## zircon-type VYbO$_{4}$, (110) slab, from the bulk band edges
ML-r²SCAN results
ionization potential (IP): 7.9 eV

## 1L GeS/Bi(0001)
ML-r2SCAN+rVV10 results
work per unit area to rigidly separate the interface: 0.4 J/m2

## crystalline Os3Nb on amorphous Al2O3
ML-r²SCAN results
remark: a learned potential made the glass
unrelaxed W$_{ad}$: 2.4 J/m2

## largely disordered Y deposited on Al$_{2}$O$_{3}$
ML-r²SCAN results
remark: a learned potential made the glass; this method failed a lab check
metal gate effective work function: 3.3 eV

## FeC$_{2}$O$_{2}$S$_{2}$ homobilayer
ML-r2SCAN+rVV10 results
remark: this method failed a lab check
work of adhesion (W$_{ad}$): 0.21 J/m2

## Tl2HgSiSe4 (space group I-42m), (102) surface
ML-r2SCAN+rVV10 results
ionization potential (IP): 5.0 eV

## GaPtAl (space group Pnma)
ML-r²SCAN results
room-temperature resistivity: 14 μΩ-cm

## GaP/In$_{0.0625}$Al$_{0.9375}$As$_{0.3125}$P$_{0.6875}$ heterojunction grown on InSb(001)
ML-HSE06 with spin–orbit coupling results
remark: this method failed a lab check
VBM of GaP relative to In$_{0.0625}$Al$_{0.9375}$As$_{0.3125}$P$_{0.6875}$: 0.4 eV

## amorphous P$_{0.7}$Ta$_{0.3}$O$_{2.5}$
ML-r2SCAN+rVV10 results
remark: a learned potential made the glass
Young's modulus (Y): 65 GPa

## 1L ZrS$_{3}$/Zn(10$\bar{1}$0)
ML-r2SCAN+rVV10 results
work per unit area to rigidly separate the interface: 0.4 J/m2

## Ir$_{4}$In$_{7}$CaSe (space group P4/mmm)
ML-r²SCAN results
K$_{0}$: 95 GPa

## SnF$_{4}$ homobilayer
ML-r2SCAN+rVV10 results
remark: this method failed a lab check
work of adhesion (W$_{ad}$): 0.47 J/m2

## Sn$_{4}$Ni$_{9}$Fe$_{2}$Ga$_{9}$In$_{6}$ (space group R$\bar{3}$m), (01$\bar{1}$5) slab
ML-RPBE results
ΔE$_{ads}$(CO) at the RPBE level: -1.4 eV

## Rh$_{5}$La$_{2}$SbB$_{2}$ (space group P4/mbm)
ML-r²SCAN results
plasma frequency ω$_{p}$: 3.2 eV

## MoTi$_{6}$Se$_{11}$S$_{3}$ (space group P$\bar{4}$2m)
ML-r2SCAN+D4 results
predicted band gap: 0.0 eV

## Ga$_{2}$PtRhCa (space group I$\bar{4}$m2)
ML-r²SCAN results
predicted band gap: 0.0 eV

## RbK2ErI6 (space group C2)
ML-r2SCAN+rVV10 results
ΔH$_{f}$: -1.6 eV atom⁻¹

## TaSn$_{2}$YN$_{4}$ (space group P$\bar{3}$m1), (01$\bar{1}$4) slab
ML-r²SCAN results
work function: 3.6 eV

## C19H11NO2CuS (space group P-1)
ML-HSE results
predicted band gap: 2.0 eV

## BaCuAlF6 (space group C2)
ML-r²SCAN results
effective mass of electrons: 0.7 m0

## C$_{13}$H$_{19}$NO$_{7}$ (space group P2$_{1}$), (100) slab
ML-RPBE results
ΔE$_{ads}$(OH) at the RPBE level: 1.4 eV

## Sc$_{2}$Cd$_{2}$Ge$_{2}$O (space group I4/mmm)
ML-r²SCAN results
shear elastic modulus: 40 GPa

## RhYO$_{3}$ (space group Cc), calculated at 300 K
ML-r2SCAN+U results
κ$_{L}$ (isotopically pure): 8 W/m·K

## CsAuCl$_{3}$(100) [I4/mmm] on a ScGe$_{2}$(021) [Cmcm] substrate, lattice match 4
ML-r2SCAN+rVV10 results
remark: this method failed a lab check
ideal work of separation (W$_{sep}$): 1.0 J/m2

## Zn$_{2}$IrEu (space group Cmcm)
ML-r²SCAN results
plasma frequency ω$_{p}$: 3.4 eV

## amorphous Hf52Nb48 oxide
ML-r2SCAN+rVV10 results
remark: a learned potential made the glass
Young's modulus (Y): 106 GPa

## WSnCu$_{6}$Se$_{8}$ (space group I4$_{1}$/acd), carriers: holes
ML-HSE06 with spin-orbit coupling where it matters, averaged at 300 K, over all directions results
average hole effective mass (HSE06): 1.1 m0

## Ti(10$\bar{1}$0) [P6$_{3}$/mmc]/ThCu$_{2}$P$_{2}$(10$\bar{1}$1) [P$\bar{3}$m1]
ML-r2SCAN+rVV10 with HSE06 band edges results
remark: this method failed a lab check
Schottky barrier to the conduction band: 0.0 eV

## AgInSe$_{2}$(103) [I$\bar{4}$2d] grown on Sb$_{2}$S$_{3}$(100) [Pnma]
ML-r2SCAN+rVV10 with HSE06 band edges results
VBM of AgInSe$_{2}$ relative to Sb$_{2}$S$_{3}$: 0.5 eV

## 1L HfSe$_{2}$/Os(0001)
ML-r2SCAN+rVV10 with HSE06 band edges results
remark: this method failed a lab check
Schottky barrier to the conduction band: 0.3 eV

## Sc3Y8Cr4ThN20 (space group P422)
ML-r²SCAN results
predicted band gap: 0.0 eV

## MnGa2Se4 (space group P-3m1), (01-13) surface
ML-r2SCAN+rVV10 results
work function: 4.7 eV